Calculated results with some random noise added

approximate hybrid DFT (HSE06) predicts that fluorine replacing oxygen next to fluorine replacing oxygen in ZrSiO4 (zirconium silicate) (I4_1/amd) (remark: F_O–F_O(0) has rearranged away from the named sites; the host may rearrange around F_O–F_O(0)) has a binding energy (positive if they attract) (between neutral defects) of 1.91 eV.

approximate hybrid DFT (HSE06) gives indium replacing gallium next to tellurium replacing arsenic in GaAs (gallium arsenide) a binding energy (positive if they attract) (between neutral defects) of -0.06 eV.

approximate hybrid DFT (HSE06) predicts that C on O's site next to Mg on Al's site in alpha-Al2O3 (R-3c) has a binding energy (positive if they attract) (C_O(-1) + Mg_Al(-1) → C_O–Mg_Al(-2)) of -1.05 eV.

approximate hybrid DFT (HSE06) predicts that calcium replacing gallium next to magnesium replacing gallium in GaN (gallium nitride) has a transition level below conduction band (0/-1) of 2.65 eV.

approximate hybrid DFT (HSE06) gives zirconium replacing hafnium next to a vacant hafnium site in monoclinic hafnium oxide (P2_1/c) (remark: the host may rearrange around Zr_Hf–v_Hf(0); the host may rearrange around Zr_Hf–v_Hf(-1)) a transition level above valence band (0/-1) of 2.11 eV.

approximate hybrid DFT (HSE06) gives chlorine replacing carbon next to a vacant silicon site in 4H-silicon carbide a transition level above valence band (+1/0) of 1.01 eV.

approximate DFT (r2SCAN) predicts that chlorine interstitial migration in monoclinic zirconia (P2_1/c) (charge state +1) (remark: The r2SCAN search in 96 sites also met a path whose top is at only about 1.2 eV) has a migration barrier (within the (1 0 0) plane) of 1.07 eV.

approximate hybrid DFT (HSE06) predicts that Al on Ga's site next to a vacancy of Ga in beta-Ga2O3 (C2/m) (remark: the host may rearrange around Al_Ga–v_Ga(-2); Al_Ga–v_Ga can rearrange into a lower defect) has a transition level above valence band (-1/-2) of 2.39 eV.

approximate hybrid DFT (HSE06) predicts that Ti on Al's site next to Zr on Al's site in wurtzite AlN (P63mc) has a binding energy (positive if they attract) (Ti_Al(0) + Zr_Al(+1) → Ti_Al–Zr_Al(+1)) of 0.01 eV.

approximate hybrid DFT (HSE06) gives hafnium replacing silicon next to sulfur replacing oxygen in α-quartz silica (remark: Hf_Si–S_O(+3) may not be converged; the host may rearrange around Hf_Si–S_O(+2)) a transition level above valence band (+3/+2) of 1.16 eV.

approximate hybrid DFT (HSE06) gives palladium interstitial migration in bulk 2H-tungsten diselenide (P6_3/mmc) (charge state 0) a migration barrier (within the (0 0 1) plane) of 0.18 eV.

approximate DFT (r2SCAN) gives tin interstitial migration in orthorhombic disilicon dinitride oxide (Cmc2_1) (charge state 0) a migration barrier (along [0 0 1]) of 0.95 eV.

approximate hybrid DFT (HSE06) gives silicon replacing hafnium next to silicon replacing hafnium in HfZrO4 (HZO) (Pc) (long-range-ordered alloy) a transition level above valence band (+1/0) of 1.24 eV.

approximate hybrid DFT (HSE06) gives molybdenum replacing indium next to nitrogen replacing oxygen in bixbyite indium oxide (remark: the host may rearrange around Mo_In–N_O(+7); Mo_In–N_O(+7) may not be converged; N_O(+5) may not be converged) a binding energy (positive if they attract) (Fermi level at the host's own trapped hole's level) of -3.54 eV.

approximate hybrid DFT (HSE06) gives aluminum replacing lanthanum next to a native oxygen interstitial in hexagonal lanthanum oxide (P-3m1) a binding energy (positive if they attract) (between neutral defects) of 0.3 eV.

approximate hybrid DFT (HSE06) gives a substitutional gallium atom next to chromium at an interstitial site in Si (silicon) a binding energy (positive if they attract) (between neutral defects) of 1.49 eV.